crystal, space group, theory, result
Ir6 N1 Zr1, "P4/mmm, no. 123", ML-r2SCAN, plasma frequency 5.42 eV
Ba2 Ge3 Si1, "Fmmm, no. 69", "ML-r2SCAN, from the Fermi surface", mean plasma frequency 3.61 eV
Ir6 Pd2 Te2 Zn9 Zr9, "P3̄1m, no. 162", ML-r2SCAN, plasma frequency 2.76 eV
Y4SbPSe2, P2/m, ML-r2SCAN+rVV10, plasma frequency 4.08 eV
Al2 La4 Mg1, "R3̄m, no. 166", ML-r2SCAN, plasma frequency 2.43 eV
Au2 Cu8 Sn1, "C2/m, no. 12", ML-r2SCAN, plasma frequency 6.94 eV
Bi4 La3 Pt1, "I4/mmm, no. 139", ML-r2SCAN, plasma frequency 3.62 eV
Ba2Pd6SiP, R-3m, ML-r2SCAN, plasma frequency 2.88 eV
Au2 Cr1 Ga2 Pd3 Sm3, "Cmmm, no. 65", ML-r2SCAN, plasma frequency 2.91 eV
Cu1 Fe2 Nb28 Pt2 Ta2, "P3m1, no. 156", ML-r2SCAN, plasma frequency 2.97 eV
Ac1 As2 Cu1, "P2₁/m, no. 11", ML-r2SCAN+rVV10, plasma frequency 4.09 eV
La3 Rh3 Si2, "Pnma, no. 62", ML-r2SCAN, plasma frequency 1.93 eV